| Crystal | Space group | Case | Method | Ionization energy [eV] |
|---|---|---|---|---|
| Zr2Ag2W5O20 | P-1 | (010) surface | ML-r2SCAN meta-GGA | 6.73 |